compound, symmetry, system, theory, remark, result
orthorhombic Sc2Te3, Fddd, "Ge substituting for Te, in the growth that favours it most", ML-r2SCAN+rVV10 with HSE06 band edges, further charges may be stable, formation energy with Fermi level in mid gap 1.80 eV
C2/m In2Ge2O7(110) on F-43m BN(110), -, -, ML-r2SCAN+rVV10 with HSE06 band edges, -, valence offset (film less substrate) -1.76 eV
Ca2NiAl4Si2, I4/mmm, -, ML-r2SCAN, -, shear modulus 56 GPa
monoclinic Ba4Sr4P9Ir4N9, Cm, -, ML-r2SCAN, -, plasma frequency 1.65 eV